Approximate values from a learned model (not calculations):

Calculations on cubic NaCl(100) on hexagonal CuScO2(10-10) with ML-r²SCAN+rVV10 (remark: this method failed a lab check) yield a work of separation of 0.39 J/m². Calculations on monoclinic Cu2SiSe3(010) on orthorhombic Sr2Sn(100) with ML-r²SCAN+rVV10 (remark: this method failed a lab check) yield a work of separation of 1.26 J/m². Calculations on hexagonal BaNiO3(10-10) on TaN(10-11) [P-6m2] with ML-r²SCAN+rVV10 (remark: this method failed a lab check) yield a work of separation of 4.09 J/m². Calculations on cubic Al(100) on hexagonal WC(10-10), fit 2 with ML-r²SCAN+rVV10 (remark: this method failed a lab check) yield a work of separation of 3.79 J/m².